Surrogate-model predictions

According to ML-predicted r²SCAN+rVV10, P63/mmc MnAs(10-10) on Pm-3n W(100) has a work per unit area to separate the interface into two free surfaces of 3.15 J/m². According to ML-predicted r²SCAN+rVV10, NbTe4 (100) on top of NaBr (100) (remark: this method failed a lab check: work of separation) has a work per unit area to separate the interface into two free surfaces of 0.19 J/m². At the ML-predicted r²SCAN+rVV10 level, Ni3N (0001) on top of β-W (111) shows a work per unit area to separate the interface into two free surfaces of 5.45 J/m². At the ML-predicted r²SCAN+rVV10 level, LuIr2 (110) on top of Pt5Se4 (001) shows a work per unit area to separate the interface into two free surfaces of 2.53 J/m².